Estimates, from a fitted model

For each compound: ML-estimated atomic volume [Å³ per atom]; ML-estimated melting point [K]; ML-estimated thermal conductivity [W/(m K)]; ML-estimated Debye temperature θ_D [K]
TiLiRbF6 | 14.40 814 1.64 317
Al3PtK | 20.3 1304 28.2 322
CaZrAl9BS18 | 20.3 1294 1.35 381
Au5Ce2F21 | 15.79 560 1.13 161
Mn2KBO3F2 | 13.53 1311 2.31 386
PbNbCsS4 | 28.8 1070 0.56 162
WYNdO6 | 13.52 2188 2.62 400
Sr2MnO1.82Cl2.18 | 19.09 1385 2.17 301